* Ca3Li5TlB21F6 (P4/mmm): ML-HSE predicted Eg 0.00 eV
* Fe12Zr (I4/mmm): ML-r²SCAN plasma energy ħω_p 3.87 eV
* non-crystalline Mo0.57Se0.43: ML-r2SCAN+rVV10 (remark: a learned potential made the glass) mass density (ρ) 7.34 g/cm3
* TiSb2 on BP(110): ML-r2SCAN with HSE06 band edges (remark: this method failed a lab check) n-type SBH 1.19 eV